ML-r²SCAN+rVV10 predicts that Fr3Cs4Tl2Sb17 (P2_12_12_1, #19) has an effective mass of electrons of 0.69 m₀. ML-r²SCAN predicts that Sr2ZnBaO4 (I-4, #82) has an effective mass of electrons of 0.44 m₀. ML-r²SCAN+rVV10 with HSE06 band edges predicts that Pm-3m KTaO3(110) on R-3m LiRhO2(10-14) has a VBO (KTaO3 relative to LiRhO2) of -2.33 eV. ML-r²SCAN predicts that La3N4H3 (I4mm, #107) has an effective mass of electrons of 0.66 m₀. ML-r²SCAN+rVV10 predicts that BiAsTeS2 (P2_1, #4) (remark: without LO-TO splitting) has a highest-frequency Γ mode without LO–TO splitting of 323 cm⁻¹. ML-r²SCAN gives LiAg3O4 (Pm-3n, #223) a bare plasma frequency ωpl of 3.03 eV. an ML model of the study of a defect (r²SCAN, against HSE06's band edges) gives Cl at an interstitial site (Cl_{i}) in B4C (Cm, #8) (remark: further charges may be stable) a formation energy of the defect with the Fermi level at mid-gap, under growth conditions that favour it of 8.66 eV. ML-r²SCANh gives Ge4NbN7 (F-43m, #216) an estimated energy gap of 2.70 eV. ML-r²SCAN+rVV10 with HSE06 band edges gives Pmn2_1 Cu2MgSiSe4(110) covered by P6_3/mmc Nb2AlC(10-10) (remark: this method failed a lab check) an n-type barrier height of 0.95 eV. ML-r²SCAN+U gives Sm24Cu7CdO48 (C2/m, #12) a G of 63 GPa. ML-r²SCAN+rVV10 predicts that Pm-3m HoMg(100) on F-43m AlP(110) (remark: this method failed a lab check) has a work of separation (WoS) of 2.35 J/m^2. ML-r²SCAN gives CaY2O4 (Pnma, #62) an effective mass of electrons of 0.86 m₀.